Machine-learning estimates, not calculations

Compound	System	Theory	Remark	Transition level above valence band (-1/-2) [eV]
α-SnO	P atom occupying an O site beside substitutional As on the O sublattice	ML-estimated HSE06	shallow levels aren't counted	0.5